Predictions of a model fitted to DFT for materials that may not exist (not calculations).

compound & symmetry & functional & hole DOS mass mdh [mₑ] \\
\hline
orthorhombic Ba4 O10 Pd1 Ti2 & Cmce & ML-r2SCAN & 7.9 \\
Sr7ZnRh2O12 & R32 & ML-r2SCAN & 4.3 \\